crystal, theory, valence band offset Ev(SiC) − Ev(ZnF2) [eV]
"SiC(110) [F-43m] on tetragonal ZnF2(100), fit 2", ML-r2SCAN+rVV10 with HSE06 band edges, 3.89